Approximate values from a learned model for known or invented materials (not first-principles results).

AgV4S8 (space group C2/m) was studied in ML-PBEsol + SOC, where its resistivity at 300 K equals 174 μΩ cm.
Within ML-PBEsol + SOC, the Nb-Ga compound Nb3Ga2 (space group P4/mbm) is found to have a resistivity at 300 K of 19.2 μΩ cm.
Sr5HoSn4Rh (space group Amm2) was studied in ML-DFT (r2SCAN), where its resistivity at 300 K equals 106 μΩ cm.
Within ML-DFT (r2SCAN), the Ba-Sn-Pd-Pt compound BaSn4PdPt4 (space group I4/m) is found to have a resistivity at 300 K of 34.1 μΩ cm.
Within ML-DFT (r2SCAN), V5CuGe2 (vanadium copper germanide) (space group I4/mcm) is found to have a resistivity at 300 K of 112 μΩ cm.
the Zr-Nb-W compound Zr2Nb3W (space group R-3m) was studied in ML-DFT (r2SCAN), where its resistivity at 300 K equals 52 μΩ cm.
the Hf-Ru-Au compound Hf5Ru4Au (space group P4/mmm) was studied in ML-DFT (r2SCAN), where its resistivity at 300 K equals 15.4 μΩ cm.
Mg3Sc5Ga12Co (space group P4/mmm) was studied in ML-DFT (r2SCAN), where its resistivity at 300 K equals 22.8 μΩ cm.